Estimates for ideal, clean interfaces

| Formula | Method | Remark | Ideal work of separation [J/m²] |
|---|---|---|---|
| hexagonal Pt2B(0001)/orthorhombic OsP2(010) interface | ML-r2SCAN+rVV10 | this method failed a lab check: work of separation | 3.45 |
| rhombohedral CuRhO2(10-14)/fluorite CaF2(110) interface | ML-r2SCAN+rVV10 | - | 0.44 |